# Neural-network predictions for possibly hypothetical materials

[ML-DFT-r2SCAN] monoclinic IrZn2Sb in C2/m: bulk modulus K = 113 GPa
[ML-r²SCAN+U] orthorhombic Sr2CeCu4O8 in Cmmm: bulk modulus K = 127 GPa